These calculated values have been blurred a little, so none is exact

{"compound": "HfO2", "space_group": "Pca21", "system": "F on O's site next to Y on Hf's site", "method": "approximate HSE06", "0/-2 thermodynamic level below the CBM [eV]": 0.87}